crystal	theory	remark	Young's modulus [GPa]
Sr–Ca–O–N glass (48.6 at.% Sr, 9.2 at.% Ca, 11 at.% O and 31.2 at.% N)	ML-r2SCAN+rVV10	a learned potential made the glass	37